ML-r2SCAN+rVV10 predicts that P6/mmm LaGa2(10-12) on I4/mmm Sr2ZnN2(001) (remark: this method failed a lab check) has a work of separation of 1.32 J/m².
ML-r2SCAN with HSE06 band edges predicts that scandium phosphide/indium phosphide (001) (remark: this method failed a lab check) has an electron barrier of 0.40 eV.
ML-r2SCAN predicts that the (2$\bar{1}$$\bar{1}$4) facet of copper bismuth tungsten oxide Cu$_{4}$BiWO$_{5}$ in P$\bar{3}$1m, No. 162 has an adsorption energy of Cl by r2SCAN of -1.24 eV.
ML-RPBE gives the (010) facet of titanium manganese nitride Ti$_{2}$MnN$_{3}$ in Imm2, No. 44 an adsorption energy of O by RPBE of 0.31 eV.
ML-r2SCAN predicts that a Ru$_{3}$Ni gate on zirconia (remark: a learned potential made the glass) has a unrelaxed work of separation of 2.05 J/m².
ML-r2SCAN predicts that the (121) facet of Na$_{7}$Ga$_{6}$Cu$_{2}$SbO$_{18}$ in I$\bar{4}$, No. 82 has an ionization potential of 5.19 eV.
ML-r2SCAN+rVV10 predicts that amorphous Sb15Si29S56 (remark: a learned potential made the glass) has a formation energy of -0.48 eV/atom.
ML-PBE0 gives the lanthanum zirconium niobium oxide LaZrNbO$_{6}$ in P2$_{1}$/c, No. 14 an electronic permittivity of 4.25.
ML-r2SCAN predicts that the (010) facet of TiIrZn intermetallic in Cmmm, No. 65 has a work function of 4.22 eV.
ML-r2SCAN predicts that Nb solute in Ti at 600 K has a free energy of segregation to grain boundaries of -0.26 eV.
ML-r2SCAN predicts that a-Si$_{0.56}$Al$_{0.38}$Sc$_{0.06}$O$_{1.78}$ (remark: a learned potential made the glass) has a formation energy of -3.02 eV/atom.
ML-r2SCAN gives a crystalline Ru$_{3}$W gate on hafnium oxide, interfacial oxygen 4.5 nm⁻² (remark: a learned potential made the glass; this method failed a lab check) an effective work function of 4.69 eV.
ML-r2SCAN+rVV10 predicts that lead(001) bonded to tantalum nitride (10$\bar{1}$0) (tungsten carbide type) (remark: this method failed a lab check) has a work of separation of 0.83 J/m².
ML-HSE06 gives RbPrP$_{2}$H$_{2}$O$_{7}$ in P1, No. 1 (remark: 4f levels left out) a predicted band gap of 7.17 eV.
ML-r2SCAN+rVV10 gives bcc sodium(110)/hexagonal aluminum nitride (0001)B, coincidence cell 3 (remark: this method failed a lab check) a work of separation of 1.34 J/m².
ML-r2SCAN+rVV10 predicts that a-Ta$_{0.57}$Ca$_{0.43}$O$_{1.855}$ (remark: a learned potential made the glass) has a Young's modulus of 81 GPa.
ML-r2SCAN+U predicts that H3CuFe2O6 in C2/m has a mean electron effective mass of 8.6 electron masses.
ML-r2SCAN predicts that NbGe$_{7}$Mo$_{7}$W in Imm2, No. 44 has a plasma frequency of 2.93 eV.
ML-r2SCAN+rVV10 predicts that the potassium manganese oxide K$_{2}$MnO$_{2}$ in Ibam, No. 72 (at T = 300 K) has an isotopically pure lattice thermal conductivity of 2.08 W/(m K).
ML-r2SCAN+rVV10 predicts that CaHf$_{2}$C$_{15}$N$_{14}$O$_{2}$ in P1, No. 1 has a shear modulus of 7.2 GPa.
ML-r2SCAN gives Yb$_{10}$Ta$_{6}$Mn$_{5}$GePb$_{6}$ in R3m, No. 160 a predicted band gap of 0.00 eV.
ML-r2SCAN+U gives Ge$_{5}$O$_{8}$ in P6$_{3}$mc, No. 186 a bulk modulus of 73 GPa.
ML-r2SCAN predicts that the (111) facet of cobalt vanadium boride Co$_{2}$VB in Fm$\bar{3}$m, No. 225 has a surface energy of 3.05 J/m².
ML-r2SCAN+rVV10 with HSE06 band edges predicts that I4/m Ga2Te5(101) on Fd-3m C(100) has a valence offset (film less substrate) of 0.51 eV.